Estimates, from a fitted model

ML-estimated nanoindentation hardness of orthorhombic NbB0.96P0.04 [Cmcm] is 1700 HV at RT.
The ML-estimated indentation hardness of CuS3SrY is 188 HV (room temperature).